Sr4Co4Ni5O20 in C2/m was studied in ML-r2SCAN+U shifted to the HSE06 gap, where its ideal solar cell efficiency η (thickness L = 0.5 μm, direct absorption) equals 14 %.

Within ML-r²SCAN, La2Mg3Ni2Bi in Cm is found to have a stiffness coefficient c13 of 37 GPa.

KRbPbSe2 in P2_1/c was studied in ML-r2SCAN+rVV10, where its atomic volume equals 36 Å^3/atom.

Hf4NbZn3 in P4/mmm was studied in ML-r²SCAN, where its spectral reflectance R(λ) at 633 nm equals 52 %.

Ca2Cu3Pb in Fmmm was studied in ML-r²SCAN, where its volumetric mass density equals 6.1 g/cm^3.

Y21Ti3Mo8N33 in Pm-3m was studied in ML-r²SCAN, where its specific heat at constant volume at 298 K equals 0.40 kJ/(kg K).

Within ML-r²SCAN, TaVIrRh in F-43m is found to have an estimated electronic band gap E_g with SOC included of 0.0 eV.

Within ML-r2SCAN+rVV10, NdHfNb3Bi4Sb in Pmmn is found to have a mean imaginary part of the interband dielectric function from 800 to 2500 nm of 27.

Within ML-r2SCAN+rVV10, AgCuCdGeSe4 in I-4 is found to have a Debye characteristic temperature of 205 K.

V2AlMn in P4/mmm was studied in ML-r²SCAN, where its r.m.s. Fermi speed equals 2.9 ×10⁵ m/s.

NaCdZrF7 in Cmcm was studied in ML-r²SCAN, where its pressure coefficient of the band gap dE_g/dP equals 35 meV/GPa.

RaCrO4 in P2_1/c was studied in ML-r²SCAN, where its energy separation ΔE to the next valence band equals 0.00 eV.